Estimates from a network trained on simulations for known or invented materials.

Compound & Space group & Case & Functional & Surface energy [J/m2] \\
\hline
Cr$_9$Ni & P4/mmm & (102) facet & ML-r²SCAN & 2.45 \\
Ca$_2$Tl$_2$Zn$_{17}$In & P6$_3$mc & (21-30) facet & ML-r²SCAN & 0.81 \\